Learned estimates of DFT results for known or invented materials (not calculations)

[ML-r2SCAN meta-GGA] TiFeRuSi (space group #216): electronic dielectric constant = 26.4
[ML-HSE06 hybrid DFT] aluminium monotelluride (space group #194): electronic dielectric constant = 7.03
[ML-r2SCAN meta-GGA] Sb2S3 (space group P-1): r2SCAN electronic dielectric constant = 6.54
[ML-r2SCAN+U and PBEsol+U] Sn3FeMoO7 (space group #107): electronic dielectric constant = 7.46
[ML-r2SCAN and HSE06] BaSr24Al2O31 (space group #2): electronic dielectric constant = 3.22
[ML-r2SCAN meta-GGA] HgHfSe3 (space group Pnma): electronic dielectric constant = 9.1
[ML-r2SCAN and r2SCAN+rVV10] SrTe2F10 (space group #15): electronic dielectric constant = 2.54
[ML-r2SCAN+rVV10 and HSE06] Fe2MnSe3 (space group #44): electronic dielectric constant = 7.18
[ML-HSE06 hybrid DFT] Al2Ti5V4O21 (space group #5): electronic dielectric constant = 4.99
[ML-HSE06 hybrid DFT] C9H11NO5S (space group P21): electronic dielectric constant = 2.60
[ML-r2SCAN meta-GGA] LiMg6IO4F12 (space group #47): r2SCAN electronic dielectric constant = 2.22
[ML-HSE06 hybrid DFT] Ag2ZnGeS4 (space group Pmn21): electronic dielectric constant = 5.74
[ML-r2SCAN meta-GGA] barium selenite (space group #160): electronic dielectric constant = 3.53
[ML-HSE06 hybrid DFT] TiGe7O16 (space group #160): electronic dielectric constant = 3.70
[ML-r2SCAN meta-GGA] Na3WN3 (space group #9): r2SCAN electronic dielectric constant = 4.30
[ML-r2SCAN meta-GGA] K3SiOF5 (space group #4): r2SCAN electronic dielectric constant = 1.95